# Output of a DFT surrogate for real and hypothetical materials (not first-principles results)

- As(0001)–single-layer BiOI interface: ML-r²SCAN+rVV10 unrelaxed work of separation 0.23 J/m²
- monolayer α-In2Se3 (octahedral In down) on Rh(110): ML-r²SCAN+rVV10 unrelaxed work of separation 2.68 J/m²
- Bi(01-12)–single-layer SnS2 interface: ML-r²SCAN+rVV10 unrelaxed work of separation 0.34 J/m²
- monolayer α-In2Se3 (octahedral In down) on Co(0001): ML-r²SCAN+rVV10 unrelaxed work of separation 2.21 J/m²